Estimated by a model fitted to DFT

TlCl(110) (Pm-3m) covered by Ti(0001) (P6_3/mmc) / ML-predicted r2SCAN+rVV10 (remark: this method failed a lab check: work of separation) / W_sep: 1.7 J/m^2
TlInTe2(211) (I4/mcm) covered by TaMoN(001) (P4/nmm) / ML-predicted r2SCAN+rVV10 (remark: this method failed a lab check: work of separation) / W_sep: 0.9 J/m^2
NbSi2(10-10) (P6_222) covered by Ti3AlN(110) (Pm-3m) / ML-predicted r2SCAN+rVV10 / W_sep: 4.3 J/m^2
Pnma PtGe(001) on P63/mmc Tm(0001) / ML-predicted r2SCAN+rVV10 / W_sep: 3.8 J/m^2
CaMg2As2(0001) (P-3m1) covered by FePt(100) (P4/mmm) / ML-predicted r2SCAN+rVV10 (remark: this method failed a lab check: work of separation) / W_sep: 2.3 J/m^2
CaIn2P2(0001) (P6_3/mmc) covered by GaAs(111)A (F-43m) / ML-predicted r2SCAN+rVV10 / W_sep: 1.3 J/m^2
P6/mmm YSi2(10-10) on Pm-3m Cu3Au(100) / ML-predicted r2SCAN+rVV10 / W_sep: 3.2 J/m^2
P63/mmc BaAgP(10-10) on P63/mmc BN(0001) / ML-predicted r2SCAN+rVV10 / W_sep: 0.3 J/m^2
P63/m Nb3Se4(10-10) on Pm-3m Pd3Sn(110) / ML-predicted r2SCAN+rVV10 / W_sep: 1.8 J/m^2
Fm-3m HfC(100) on I4/mcm Hf2Ge(211) / ML-predicted r2SCAN+rVV10 / W_sep: 2.4 J/m^2
ZrO2(100) (P4_2/nmc) covered by VTc(111) (Pm-3m) / ML-predicted r2SCAN+rVV10 (remark: this method failed a lab check: work of separation) / W_sep: 2.5 J/m^2
BeTe(110) (F-43m) covered by VH2(110) (Fm-3m) / ML-predicted r2SCAN+rVV10 (remark: this method failed a lab check: work of separation) / W_sep: 1.2 J/m^2
F-43m CdSe(110) on I4/mmm Rb2CaH4(001) / ML-predicted r2SCAN+rVV10 / W_sep: 0.4 J/m^2
Li3Sb(110) (Fm-3m) covered by CdZnTe2(001) (P-4m2) [zincblende (100)] / ML-predicted r2SCAN+rVV10 / W_sep: 0.8 J/m^2
Pm-3m NbIr3(111) on R-3m MgB9N(0001) / ML-predicted r2SCAN+rVV10 (remark: this method failed a lab check: work of separation) / W_sep: 5.5 J/m^2
Ca(111) in contact with ReB2(10−10) / ML-predicted r2SCAN+rVV10 (remark: this method has passed no lab check, and failed one on pairs that react) / W_sep: 2.9 J/m^2
P4/mmm Sr2Nb5O9(001) on P6/mmm HfB2(0001) / ML-predicted r2SCAN+rVV10 / W_sep: 2.3 J/m^2
Bi2Te2Se(0001) (R-3m) covered by GeTe(111) (Fm-3m) / ML-predicted r2SCAN+rVV10 / W_sep: 0.4 J/m^2
InSb(111)A (F-43m) covered by MgO2H2(0001) (P-3m1) / ML-predicted r2SCAN+rVV10 / W_sep: 0.3 J/m^2
TiAl(101) in contact with Ca-terminated CaZrO3(010) / ML-predicted r2SCAN+rVV10 (remark: this method failed a lab check: a work of adhesion's change between two substrates) / W_sep: 1.4 J/m^2
Pm-3m MgPd(110) on Fd-3m LuRh2(110) / ML-predicted r2SCAN+rVV10 / W_sep: 3 J/m^2
Im-3m Na(110) on Pnma TiSi(001) / ML-predicted r2SCAN+rVV10 / W_sep: 1.2 J/m^2
Sr2NI(10-14) (R-3m) covered by Mo3B2(201) (P4/mbm) / ML-predicted r2SCAN+rVV10 (remark: this method failed a lab check: work of separation) / W_sep: 1.2 J/m^2
ZnSiN2(010) (Pna2_1) covered by NbAs2(001) (C2/m) / ML-predicted r2SCAN+rVV10 (remark: this method failed a lab check: work of separation) / W_sep: 2 J/m^2
LuMg(100) (Pm-3m) covered by NbO(100) (Pm-3m) / ML-predicted r2SCAN+rVV10 / W_sep: 2.6 J/m^2
AgMg(110) on Mo2C(111) (ζ-Fe2N structure) / ML-predicted r2SCAN+rVV10 (remark: this method has passed no lab check, and failed one on pairs that react) / W_sep: 2.4 J/m^2
Li3N(11-20) (P6/mmm) covered by KZnF3(100) (Pm-3m) / ML-predicted r2SCAN+rVV10 / W_sep: 1.9 J/m^2
CoSn(0001) (P6/mmm) covered by ZrS(001) (P4/nmm) / ML-predicted r2SCAN+rVV10 / W_sep: 1.9 J/m^2
I41/amd Mo2N(001) on Imma SiB3(100) / ML-predicted r2SCAN+rVV10 (remark: this method failed a lab check: work of separation) / W_sep: 3.6 J/m^2
Ta5B6(010) (Cmmm) covered by ErMg(110) (Pm-3m) / ML-predicted r2SCAN+rVV10 / W_sep: 3.7 J/m^2
NdTe(100) (Fm-3m) covered by NiSi(111) (Pnma) / ML-predicted r2SCAN+rVV10 / W_sep: 2 J/m^2
P21/c MoO2(100) on P6/mmm La10Si8O3(10-10) / ML-predicted r2SCAN+rVV10 / W_sep: 1.9 J/m^2